Surrogate-model predictions

1. cubic LaPb<sub>3</sub> (100) grown on tetragonal NbGa<sub>3</sub> (001): ML-predicted r2SCAN+rVV10 work of separation W<sub>sep</sub> 1.84 J m⁻²
2. cubic YPt<sub>3</sub> (111) grown on cubic LaB<sub>6</sub> (111): ML-predicted r2SCAN+rVV10 work of separation W<sub>sep</sub> 3.91 J m⁻²
3. rhombohedral BaSnF6(10-10) covered by tetragonal Ti5Te4(110): ML-predicted r2SCAN+rVV10 (remark: this method failed a lab check: work of separation) work of separation W<sub>sep</sub> 0.44 J m⁻²
4. hexagonal Sr (10-10) grown on tetragonal YB<sub>4</sub> (001): ML-predicted r2SCAN+rVV10 work of separation W<sub>sep</sub> 3.48 J m⁻²
5. cubic Cr (100) grown on cubic TiNiSn (100): ML-predicted r2SCAN+rVV10 (remark: this method failed a lab check: work of separation) work of separation W<sub>sep</sub> 2.73 J m⁻²
6. I41md NbP(001) on Fd-3m LaRh2(100): ML-predicted r2SCAN+rVV10 work of separation W<sub>sep</sub> 3.61 J m⁻²
7. tetragonal Ta<sub>2</sub>B (001) grown on orthorhombic CaSnO<sub>3</sub> (010): ML-predicted r2SCAN+rVV10 (remark: this method failed a lab check: work of separation) work of separation W<sub>sep</sub> 4.11 J m⁻²
8. hexagonal PbI<sub>2</sub> (0001) [4H polytype] grown on tetragonal CuInS<sub>2</sub> (110): ML-predicted r2SCAN+rVV10 work of separation W<sub>sep</sub> 0.23 J m⁻²
9. hexagonal ThNi<sub>2</sub> (0001) grown on W (110) [Pm-3n]: ML-predicted r2SCAN+rVV10 work of separation W<sub>sep</sub> 5.19 J m⁻²
10. Pm-3n Mo3Ga(111) on P63/mmc Cd(10-11): ML-predicted r2SCAN+rVV10 work of separation W<sub>sep</sub> 2.83 J m⁻²
11. trigonal MgBr<sub>2</sub> (0001) grown on rhombohedral NaYS<sub>2</sub> (0001): ML-predicted r2SCAN+rVV10 work of separation W<sub>sep</sub> 0.26 J m⁻²
12. hexagonal Ru (10-11) grown on orthorhombic GeS (100): ML-predicted r2SCAN+rVV10 (remark: this method failed a lab check: work of separation) work of separation W<sub>sep</sub> 2.55 J m⁻²
13. orthorhombic YScO<sub>3</sub> (110) grown on rhombohedral Sr<sub>3</sub>P<sub>2</sub>O<sub>8</sub> (0001): ML-predicted r2SCAN+rVV10 work of separation W<sub>sep</sub> 1.51 J m⁻²
14. I-43d Cu15Si4(110) on Pmc21 ScAlN2(010) [wurtzite (10-10)]: ML-predicted r2SCAN+rVV10 (remark: this method failed a lab check: work of separation) work of separation W<sub>sep</sub> 2.66 J m⁻²
15. orthorhombic Pd<sub>3</sub>S (110) grown on tetragonal Zr<sub>3</sub>GeO<sub>8</sub> (101): ML-predicted r2SCAN+rVV10 (remark: this method failed a lab check: work of separation) work of separation W<sub>sep</sub> 1.31 J m⁻²
16. tetragonal ZnSnSb<sub>2</sub> (110) grown on orthorhombic YF<sub>3</sub> (010): ML-predicted r2SCAN+rVV10 work of separation W<sub>sep</sub> 0.29 J m⁻²
17. hexagonal Zr (0001) grown on tetragonal AlGaAs<sub>2</sub> (100) [zincblende (110)]: ML-predicted r2SCAN+rVV10 (remark: this method failed a lab check: work of separation) work of separation W<sub>sep</sub> 2.65 J m⁻²
18. tetragonal Zr<sub>5</sub>Te<sub>4</sub> (110) grown on rhombohedral KLuS<sub>2</sub> (10-11): ML-predicted r2SCAN+rVV10 (remark: this method failed a lab check: work of separation) work of separation W<sub>sep</sub> 0.59 J m⁻²
19. cubic NdHg (111) grown on orthorhombic CaAg (010): ML-predicted r2SCAN+rVV10 work of separation W<sub>sep</sub> 1.37 J m⁻²
20. trigonal TiSe<sub>2</sub> (0001) grown on cubic K<sub>3</sub>OI (100): ML-predicted r2SCAN+rVV10 (remark: this method failed a lab check: work of separation) work of separation W<sub>sep</sub> 0.65 J m⁻²
21. hexagonal Hf<sub>5</sub>Si<sub>3</sub> (0001) grown on cubic AuZn (111): ML-predicted r2SCAN+rVV10 work of separation W<sub>sep</sub> 3.92 J m⁻²
22. cubic BaMoO<sub>3</sub> (110) grown on tetragonal ZnGeAs<sub>2</sub> (110): ML-predicted r2SCAN+rVV10 (remark: this method failed a lab check: work of separation) work of separation W<sub>sep</sub> 1.1 J m⁻²
23. trigonal CaI<sub>2</sub> (0001) grown on monoclinic Zn<sub>2</sub>V<sub>2</sub>O<sub>7</sub> (110): ML-predicted r2SCAN+rVV10 work of separation W<sub>sep</sub> 0.25 J m⁻²
24. P6/mmm YB2(10-11) on Pm-3m CsCl(110): ML-predicted r2SCAN+rVV10 (remark: this method failed a lab check: work of separation) work of separation W<sub>sep</sub> 0.52 J m⁻²